## cubic Nb$_6$AlAs (100) surface [Pm$\bar{3}$]
ML-BEEF-vdW, on RPBE's structures results
adsorption energy of N by BEEF-vdW: -2.29 eV

## InAs$_{0.625}$P$_{0.375}$/GaSb heterojunction, (001) orientation, at the in-plane lattice constant of GaSb
ML-HSE06+SOC results
remark: this method failed a lab check
hole barrier from the first layer into the second: -0.64 eV

## CaCr(PO4)2 [P-3], neutral Cr vacancy, Cr-rich
ML-r2SCAN+U results
formation energy: 11.01 eV

## triclinic Zn$_5$Si$_6$Sn$_2$Hg$_3$P$_{16}$ [P$\bar{1}$]
ML-r2SCAN results
static dielectric constant: 13.8

## melt-quenched amorphous Ni–Co–K–Si (31 at.% Ni, 25 at.% Co, 24 at.% K and 20 at.% Si)
ML-r2SCAN results
remark: a learned potential made the glass; the modulus is about 15% above a fully relaxed glass's
Young's modulus: 43.6 GPa

## Mo host with In solute at T = 900 K
ML-r2SCAN results
free energy of segregation to grain boundaries: -0.89 eV

## orthorhombic MgB$_4$ (001) on cubic PbSe (111)
ML-r2SCAN+rVV10 results
remark: this method failed a lab check
work of separation: 1.10 J/m²

## tetragonal Li$_3$Zn$_4$VS$_8$ (001) surface [P$\bar{4}$]
ML-r2SCAN results
ionization energy: 5.77 eV